compound	space group	case	functional	remark	result
crystalline AlW/a-HfO2	-	-	ML-r2SCAN	a learned potential made the glass; this method failed a lab check	effective work function 3.68 eV
HfAgSn intermetallic	No. 194	-	ML-r2SCAN	-	energy of formation -0.09 eV/atom
BaSr3O4	Cmmm	Li on Sr's site, in the growth that favours it most	ML-r²SCAN with HSE06 band edges	further charges may be stable	formation energy with Fermi level in mid gap 0.26 eV
Cu2SnO3	Cc	(310) surface	ML-r2SCAN	-	surface energy 0.50 J/m2
1L-MoS2 supported on Pt(111)	-	-	ML-r²SCAN+rVV10	-	unrelaxed work of separation 1.22 J/m²
MgHg3Te4 (magnesium mercury telluride)	No. 215	Al at the Mg position (Al_Mg)	ML-r²SCAN+rVV10 with HSE06 band edges	further charges may be stable	transition level above valence band (+1/0) 0.77 eV
RbMnVCl6	P-1	(011) surface, from the bulk band edges	ML-r²SCAN+U+rVV10	-	ionization energy 6.53 eV
Li4MoO5 (lithium molybdenum oxide)	No. 2	(010)-oriented surface	ML-r2SCAN	-	ionization energy 5.91 eV